Estimates from a network trained on simulations for real and hypothetical materials (not simulated directly).

Crystal & Space group & System & Theory & Remark & Result \\
\hline
CuBSeS & Cc & B vacancy, in the growth that favours it most & ML-r²SCAN with HSE06 band edges & further charges may be stable & formation energy with the Fermi level at midgap 0.70 eV \\
stannite Cu2HgS4Sn & - & Hg-on-Cu antisite (Hg_Cu), optimal growth conditions for forming the defect & ML-r²SCAN with HSE06 band edges & further charges may be stable & formation energy with the Fermi level at midgap 0.16 eV \\
hexagonal Dy4In3Se8Tl & P-6m2, #187 & H interstitial (H_i) & an ML model of the study of a defect (r²SCAN+rVV10, against HSE06's band edges) & further charges may be stable & defect formation enthalpy at mid-gap EF under the growth conditions most favourable to the defect 1.10 eV \\
rhombohedral LiTaO3 (lithium metatantalate) & R3c, #161 & Li-on-Ta antisite (Li_Ta), optimal growth conditions for forming the defect & ML-r²SCAN with HSE06 band edges & further charges may be stable & formation energy with the Fermi level at midgap 2.90 eV \\